Estimates, from a fitted model

For each compound: ML-estimated fundamental gap [eV]; ML-estimated melting point T_m [K]
hexagonal Al0.21Ga0.79As (space group P6_3mc): 1.7, 1438
KGaC7O7: 3.7, 748
ZnKO: 2.3, 1070
CsSbCl3: 2.4, 660
CuScBaO3: 3.3, 1743
Ni2MgO4: 1.1, 1777
CuIn0.9Ga0.1S2: 1.5, 1333
KB5LiO9: 6.4, 994